Surrogate-model predictions

zinc-blende BAs, extra, interstitial chlorine atom beside a V_As vacancy | estimated HSE06 (remark: shallow levels aren't counted) | transition level above valence band (+1/0) 0.3 eV
β-gallium oxide (C2/m), carbon incorporated on the oxygen sublattice complexed with interstitial vanadium | surrogate hybrid DFT (HSE06) (remark: shallow levels aren't counted) | (2+/+) thermodynamic transition level above the valence band edge 2.12 eV
monoclinic HfO2, Cd_Hf substitution paired with P in place of one Hf atom | estimated HSE06 (remark: shallow levels aren't counted) | ε(-3/-5) − E_V 5.48 eV
theta-Al2O3, nitrogen atom occupying an oxygen site beside substitutional gallium on the oxygen sublattice | surrogate HSE06 (remark: shallow levels aren't counted) | ε(+4/+2) referenced to the valence band edge 1.57 eV
rhombohedral LaAlO3 (R-3c), Li on La's site next to O on La's site | ML-HSE06 (remark: shallow levels aren't counted) | -4/-5 level relative to the VBM 3.77 eV
monoclinic ZrO2, single As atom replacing O and the N_O substitutional defect on neighbouring sites | ML-estimated HSE06 (remark: shallow levels aren't counted) | +6/+4 ionization level above the VBM 1.29 eV
hexagonal La2O3, C_O-Sr_La pair | surrogate HSE06 (remark: shallow levels aren't counted) | +1/0 thermodynamic level (from VBM) 3.21 eV
rock-salt MgO, nearest-neighbour configuration of a vacancy on the Mg sublattice and the Co_i defect | ML-HSE06 (remark: shallow levels aren't counted) | thermodynamic 0/-1 level above the valence band 4.23 eV
zinc-blende ZnSe (F-43m), substitutional Mo on the Zn sublattice beside Cl replacing a Se atom | surrogate HSE06 (remark: shallow levels aren't counted) | (+2/+1) level measured from the valence band maximum 0.74 eV
h-BN, Ta substituting for B paired with a Cu interstitial | ML-predicted HSE06 (remark: shallow levels aren't counted) | transition level above valence band (0/-1) 4.18 eV
zinc-blende AlAs, Na_Al-C_i pair | surrogate HSE06 (remark: shallow levels aren't counted) | -1/-2 level relative to the VBM 1.22 eV
wurtzite GaN, substitutional Sn on the Ga site paired with the Sr_Ga substitutional defect at nearest-neighbour distance | ML-HSE06 (remark: shallow levels aren't counted) | ε(+1/0) − E_V 0.36 eV
4H-SiC, nearest-neighbor pair of a C interstitial and Zn on the Si site | surrogate HSE06 (remark: shallow levels aren't counted) | +1/0 thermodynamic level (from VBM) 0.68 eV
rutile GeO2 (P42/mnm), complex of Ba at a site normally held by Ge and the Al-on-Ge substitution at nearest-neighbour separation | ML-HSE06 (remark: shallow levels aren't counted) | -1/-2 level, VBM-referenced 1.83 eV
bixbyite Sc2O3, N-on-O substitution with substitutional F on the O site as its nearest neighbour | estimated HSE06 (remark: shallow levels aren't counted) | transition level above valence band (+2/+1) 1.69 eV
zinc-blende GaAs, N on As's site next to interstitial Co | estimated HSE06 (remark: shallow levels aren't counted) | transition level above valence band (+1/-1) 1.31 eV
zinc-blende GaP, extra, interstitial iron atom beside sulfur substituting for phosphorus | ML-HSE06 (remark: shallow levels aren't counted) | +2/+1 thermodynamic level (from VBM) 0.59 eV
tetragonal SrTiO3, substitutional Br on the O site in the first coordination shell of a single Al atom replacing Sr | ML-estimated HSE06 (remark: shallow levels aren't counted) | +5/+4 ionization level above the VBM 0.37 eV
Hf0.5Zr0.5O2 in hafnia's polar orthorhombic form, with Hf and Zr in alternate (001) planes, complex of a Sr_Hf substitution and a V_Hf vacancy | ML-predicted HSE06 (remark: shallow levels aren't counted) | -2/-4 thermodynamic level (from VBM) 2.05 eV
crystalline InGaZnO4, with Ga and Zn ordered in rows, W replacing a Ga atom paired with Zr in place of one Ga atom | ML-estimated HSE06 (remark: shallow levels aren't counted) | +4/+3 charge-state transition energy above the VBM 1.77 eV
zinc-blende CdTe, complex of an Ag_Cd substitution and Ag replacing a Cd atom | ML-estimated HSE06 (remark: shallow levels aren't counted) | -1/-2 ionization level above the VBM 0.54 eV
beta-Si3N4, C_Si-In_Si pair | estimated HSE06 (remark: shallow levels aren't counted) | -1/-3 thermodynamic level (from VBM) 4.66 eV
ZnTe (F-43m), Si replacing a Zn atom paired with Y in place of one Zn atom | surrogate HSE06 (remark: shallow levels aren't counted) | +1/-1 level, VBM-referenced 1.94 eV
zinc-blende SiGe (F-43m), In_Ge-Zr_Si pair, an ordered alloy | ML-HSE06 (remark: shallow levels aren't counted) | transition level above valence band (0/-1) 0.17 eV